Surrogate-model predictions

## BN in F-43m, Co on interstitial sites in charge state +3, zinc-blende
ML-predicted r2SCAN results
kinetic barrier to long-range diffusion: 3.3 eV

## TiN in Fm-3m, As_Ti + V_Ti complex, rock-salt
ML-r2SCAN results
migration enthalpy: 3.39 eV

## CoSi2 in Fm-3m, He in interstitial configuration, fluorite-type
ML-r2SCAN results
migration barrier: 0.28 eV

## Y3Al5O12 in Ia-3d, Te_O–V_O complex in the 0 charge state, garnet
ML-predicted HSE06 results
kinetic barrier to long-range diffusion: 3.83 eV

## Sc2O3 in Ia-3, interstitial S diffusion, bixbyite, charge -2
ML-predicted r2SCAN results
migration energy: 1.95 eV

## zinc-blende GaP, C_P–V_P complex with charge 0
surrogate r2SCAN results
energy barrier for diffusion (excluding formation): 2.62 eV

## Co in P63/mmc, migration of interstitial N, hcp
surrogate r2SCAN results
migration energy: 1.07 eV

## monoclinic HfO2, Si substituting O and migrating via a O vacancy, q = +2
ML-r2SCAN results
migration enthalpy: 2.69 eV

## GaAs in F-43m, I_As + V_As complex [-1], zinc-blende
surrogate r2SCAN results
migration barrier: 3.14 eV

## ZrSiO4 in I41/amd, vacancy-mediated sulfur diffusion, zircon-type, on O's site, paired with a vacancy of O, charge 0
estimated r2SCAN results
rate-limiting migration barrier: 4.03 eV

## fcc Pt, Au(Pt) diffusing via V(Pt)
ML-predicted r2SCAN results
long-range migration barrier: 1.47 eV

## bulk 2H-WS2, interstitial Si in charge state +2
ML-estimated r2SCAN results
activation energy for migration: 1.32 eV

## SiC in P63mc, Cr migration by the vacancy mechanism, 4H, on Si's site, paired with a vacancy of Si, charge 0
estimated HSE06 results
hopping barrier for long-range diffusion: 5.68 eV

## ZnTe, +3 state of In atom at an interstitial site, zinc-blende
ML-r2SCAN results
migration barrier: 1.16 eV

## AlAs in F-43m, 0 state of the Sb interstitial, zinc-blende
ML-estimated r2SCAN results
rate-limiting migration barrier: 0.81 eV

## tetragonal ZrO2, mobile interstitial In carrying total charge +1
estimated r2SCAN results
kinetic barrier to long-range diffusion: 1.38 eV

## La2O3 in P-3m1, diffusing Ag interstitials, q = +2, hexagonal
surrogate r2SCAN results
long-range migration barrier: 1.12 eV

## θ-Al2O3, +2 state of Ta on interstitial sites
surrogate r2SCAN results
rate-limiting migration barrier: 1.54 eV

## CdTe in F-43m, vacancy-mediated F diffusion, zinc-blende, on Te's site, paired with a vacancy of Te, charge -1
estimated r2SCAN results
activation energy for migration: 1.71 eV

## Ge in Fd-3m, interstitial P carrying total charge +1, diamond-cubic
ML-predicted r2SCAN results
migration energy: 0.42 eV

## rutile SnO2, diffusing As interstitials [-1]
surrogate r2SCAN results
kinetic barrier to long-range diffusion: 0.76 eV

## WSe2, Mo(i) in charge state +3, bulk 2H
ML-HSE06 results
migration barrier: 1.62 eV

## rhombohedral LaAlO3, Pd(i) [0]
ML-predicted HSE06 results
migration energy: 1.27 eV

## Ir in Fm-3m, Pd hopping via vacancies, fcc, on Ir's site, paired with a vacancy of Ir
surrogate r2SCAN results
migration barrier: 2.46 eV

## wurtzite AlN, +1 state of mobile interstitial Sb
estimated r2SCAN results
energy barrier for diffusion (excluding formation): 1.55 eV

## ZnS in F-43m, interstitial cobalt diffusion, zinc-blende, charge 0
surrogate r2SCAN results
diffusion barrier: 0.43 eV

## bulk 2H-MoS2 in #194, interstitial vanadium diffusion, q=+1
estimated HSE06 hybrid DFT results
migration barrier: 1.17 eV

## Cu2O, Ti_int [+2], cuprite
ML-estimated r2SCAN results
migration barrier: 0.7 eV

## GaSb, Mo_i in charge state +1, zinc-blende
estimated HSE06 results
migration energy: 1.08 eV

## β-Ga$_{2}$O$_{3}$, diffusion of interstitial vanadium, +1 charge state
ML-hybrid DFT (HSE06) results
migration barrier: 0.74 eV

## GeO2 in P3121, I interstitial in the +3 charge state, α-quartz
ML-r2SCAN results
rate-limiting migration barrier: 1.2 eV

## BAs in F-43m, Ni_B–V_B pair with charge +1, zinc-blende
ML-estimated HSE06 results
hopping barrier for long-range diffusion: 3.32 eV